Rough figures, taken from calculations and perturbed at random.

Approximate DFT-HSE06 puts the complex binding energy (positive if bound) for neutral defects for a W–La defect pair (W_Hf–La_Zr) in monoclinic ZrHfO₄ (Pc, no. 7, alloy in an ordered configuration) at about 3.5 eV.
For antimonene monolayer contacted by CoSi₂ (111) (remark: this method failed a lab check: a barrier's change between two contacts, against spectra), the hole injection barrier expected from approximate r2SCAN+rVV10 with HSE06 band edges is 0.44 eV.
The complex binding energy (positive if bound) for neutral defects that approximate DFT-HSE06 assigns to a Mg–B defect pair (Mg_Ga–B_Ga) in hexagonal GaN is about 1.0 eV.
The predicted site-energy difference ΔE (AlN interior − GaN interior) for substitutional Se on the N site at the AlN/GaN(0001) interface (impurity sheet density 2.85×10¹⁴ cm⁻²), using approximate DFT-HSE06, is about 0.8 eV.
